ML estimates for real and hypothetical materials.

## ScAuSr$_2$O$_6$ (space group Fm$\bar{3}$m)
ML-r²SCAN results
CBM effective mass: 0.63 m_e

## Na$_5$K$_{10}$H$_3$I$_{12}$ (space group I4/mmm)
ML-r²SCAN+rVV10 results
CBM effective mass: 0.83 m_e

## Ti$_3$Rh$_4$Te$_4$ (space group I$\bar{4}$2m)
ML-HSE06 with spin-orbit coupling where it matters, over all directions results
CBM effective mass: 1.09 m_e

## Ta$_4$BaCoO$_{12}$ (space group Cmmm)
ML-r²SCAN+U results
CBM effective mass: 0.88 m_e

## ScRbTe$_2$ (space group P6$_3$/mmc)
ML-r²SCAN+rVV10 results
CBM effective mass: 0.71 m_e

## C$_{10}$H$_{19}$NO$_6$ (space group P1)
ML-r²SCAN+rVV10 results
CBM effective mass: 6.5 m_e

## SrTiRhO6 (space group P312)
ML-r²SCAN+U results
CBM effective mass: 5.6 m_e

## Mn$_3$O$_4$F$_2$ (space group Cm)
ML-r²SCAN+U results
CBM effective mass: 1.99 m_e

## LaInSe3 (space group C2/m)
ML-r²SCAN+rVV10 results
CBM effective mass: 0.49 m_e

## Cr$_8$Sr$_7$BaH$_8$O$_{16}$ (space group P4/nmm)
ML-r²SCAN results
CBM effective mass: 2.57 m_e

## CaThCuTe2Se (space group Cmcm)
ML-r²SCAN+rVV10 results
CBM effective mass: 0.61 m_e

## CdCa$_2$O$_2$Br$_2$ (space group C2/m)
ML-r²SCAN results
CBM effective mass: 0.41 m_e